Source of all values: a machine-learned model estimating the named method's output, not calculations or measurements. Some random noise has been added.

Here the best-site segregation energy (interface minus semiconductor interior) for a single Au interstitial at the plane of contact between Nb$_{3}$Rh (relaxed from COD 1538197) and Si(110) (remark: an idealized interface) is given by surrogate DFT-r2SCAN as -1.76 eV.
For Sb occupying one Si site at the Si(100) face beneath a layer of Cr (remark: an idealized interface), we find the surrogate DFT-r2SCAN segregation energy (negative when the best interface site is more stable than a site inside the semiconductor) to be -0.94 eV.
Within the surrogate DFT-r2SCAN approximation, the bulk-to-interface transfer energy (dopant energy at the best interface site minus that in the semiconductor) for one Cr atom in an interstitial position located at the Si(100)/Zr$_{2}$Cu boundary (remark: an idealized interface) takes the value about -1.8 eV.
Going by surrogate DFT-HSE06, the association energy (energy cost of separating the pair) for neutral pair from neutral constituents for Mo<sub>In</sub>-V<sub>In</sub> in zinc-blende InP should be about 0.3 eV.
